Ba3Mn2Zn2In4Ag2 (Pm) by ML-r²SCAN -> percentage of solar radiation absorbed by an opaque slab 42 %
SrScIn4 (Cmcm) by ML-r²SCAN -> percentage of solar radiation absorbed by an opaque slab 36 %
In2Au5Sb (Pbam) by ML-r²SCAN -> percentage of solar radiation absorbed by an opaque slab 22 %
TaNbWRh (P4mm) by ML-r²SCAN -> percentage of solar radiation absorbed by an opaque slab 37 %
NaTaTiHg12Ir2 (F-43m) by ML-r²SCAN -> percentage of solar radiation absorbed by an opaque slab 39 %
Cu2AuAl9 (P4/mmm) by ML-r²SCAN -> percentage of solar radiation absorbed by an opaque slab 17 %
Y2CdGa3 (P63/mmc) by ML-r²SCAN -> percentage of solar radiation absorbed by an opaque slab 43 %
Ca2Fe2Pd3C4 (C2/m) by ML-r²SCAN -> percentage of solar radiation absorbed by an opaque slab 50 %
BaNi2 (C2/m) by ML-r²SCAN -> percentage of solar radiation absorbed by an opaque slab 46 %
BiMnS2 (P3m1) by ML-r2SCAN+rVV10 -> percentage of solar radiation absorbed by an opaque slab 49 %
Sm3Pd2Ag (P4/mmm) by ML-r²SCAN -> percentage of solar radiation absorbed by an opaque slab 40 %
UGeS (P4/nmm) by ML-r2SCAN+rVV10 -> percentage of solar radiation absorbed by an opaque slab 52 %
YbCrSb (Pnma) by ML-r2SCAN+rVV10 -> percentage of solar radiation absorbed by an opaque slab 58 %
NiY2Se6 (C2/m) by ML-r2SCAN+rVV10 -> percentage of solar radiation absorbed by an opaque slab 62 %
Eu3VSn4Bi4Sb (P4mm) by ML-r2SCAN+rVV10 -> percentage of solar radiation absorbed by an opaque slab 39 %
Pd4Rh7Bi6 (P42/mmc) by ML-r²SCAN -> percentage of solar radiation absorbed by an opaque slab 39 %